Machine-learning estimates, not calculations

Crystal	Method	Remark	Work of separation [J m⁻²]
α-Co₂Si(100)/cubic Rb₂PbCl₆(100) stack	ML-r2SCAN+rVV10	this method failed a lab check: work of separation	0.75
hexagonal NiSb(101̄0)/tetragonal TaAs(103) stack	ML-r2SCAN+rVV10	-	1.23
I41md TaP(001) on P21/c ZrO2(11-1)	ML-r2SCAN+rVV10	this method failed a lab check: work of separation	2.58
cubic LaMg(110)/monoclinic Sb₂AsS₂(201̄) stack	ML-r2SCAN+rVV10	this method failed a lab check: work of separation	1.57
cubic TbHg(100)/cubic ScAuSn(110) stack	ML-r2SCAN+rVV10	this method failed a lab check: work of separation	2.45
tetragonal Nb₄N₅(100)/orthorhombic PdGe(101) stack	ML-r2SCAN+rVV10	-	1.86
monoclinic MoO₂(010)/TiSi₂(001) [Fddd] stack	ML-r2SCAN+rVV10	-	2.31
orthorhombic PrScO₃(100)/cubic ZnSe(110) stack	ML-r2SCAN+rVV10	-	1.17